Estimates only: a machine-learned model predicted what each named method would give, and no value below is a calculation or measurement. Some random noise has been added.

The ML-estimated hybrid DFT (HSE06) interstitial detachment energy (cost of moving the added interstitial far from the cluster, all species neutral) for the Al_i defect trapped by a vacant site bordered by one B in substitutional positions in diamond-cubic germanium is 6.0 eV.
This section concerns a complex of In at a substitutional site and vanadium at a substitutional site in α-germanium, whose binding energy (isolated defects minus complex) for neutral pair from neutral constituents in ML-estimated hybrid DFT (HSE06) is 0.8 eV.
Property: pairing energy (> 0 is attractive) for neutral defects; system: Zn on a lattice site neighboring an interstitial Zn atom (Zn_Ge–Zn_i) in Ge (germanium); ML-estimated hybrid DFT (HSE06) value: about 2.0 eV.
Modelling Mo on Ge's site next to interstitial Ru in diamond-cubic Ge (Fd-3m) with ML-estimated hybrid DFT (HSE06), one finds that the binding energy (positive if they attract) (between neutral defects) is 2.1 eV.
ML-estimated hybrid DFT (HSE06) E_b (neutral defects, positive if bound) for Ca on Si's site next to interstitial Ru in zinc-blende SiGe (F-43m, an ordered alloy): 1.9 eV.
ML-estimated hybrid DFT (HSE06) puts the binding energy for neutral defects (isolated defects minus complex) for a Ti–F defect pair (Ti_Si–F_i) in silicon-I at 1.7 eV.
In the case of a complex of a substitutional In atom and a substitutional Br atom (In_Si–Br_Si) in diamond cubic Si (Fd-3m, No. 227), the E_bind (neutral defects, energy cost of separating the pair) from ML-estimated hybrid DFT (HSE06) is about 2.2 eV.
